Formula, Space group, Theory, Predicted band gap [eV]
orthorhombic Fe9Li6Mn2O18, "Cmcm, No. 63", ML-HSE06 hybrid DFT, 1.7
triclinic CaO4V2, "P1, No. 1", ML-HSE06 hybrid DFT, 2.5